ML-r2SCAN gives Rh3OsIn2 (P4/mmm) a reflectivity at 550 nm of 61 %. ML-r2SCAN predicts that Y3Pt4As4 (Immm) has an absorption cross section per unit volume of a small sphere in water from 400 to 700 nm of 13 μm²/μm³. ML-r2SCAN+U predicts that Ca3V6Cr2O21 (P-1) has a phonon free energy at 200 K of 66 meV/atom. ML-r2SCAN+rVV10 shifted to the HSE06 gap gives FrPbF3 (P4/mbm) a photovoltaic efficiency limit of a 0.5 μm film from direct optical transitions of 1 %. ML-r2SCAN predicts that CdY2PN4F (I4/mcm) has a volume of 12 A^3/atom. ML-r2SCAN+U+rVV10 predicts that C10H16IrO10 (P-1) has a negative ratio of transverse to axial strain of 0.30. ML-r2SCAN+rVV10 shifted to the HSE06 gap predicts that Ba3B2As2O4 (Cmcm) has a photovoltaic efficiency limit of a 0.5 μm film from direct optical transitions of 10 %. ML-r2SCAN predicts that Pb6PtGa (I4/mmm) has a smallest eigenvalue of the unscreened plasma frequency tensor of 4.8 eV. ML-r2SCAN gives Al10Zn2Ga2AgAu (Immm) an unscreened intraband plasma energy of 5.2 eV. ML-r2SCAN predicts that Zr2Fe3Ge (P63/mmc) has a highest lattice vibrational frequency of 310 cm^-1. ML-r2SCAN predicts that PtAuSb (C2/m) has an unscreened intraband plasma energy of 5.5 eV. ML-r2SCAN predicts that V3Co3H2Pd (P4/mmm) has a minimum plasma frequency of 2.1 eV.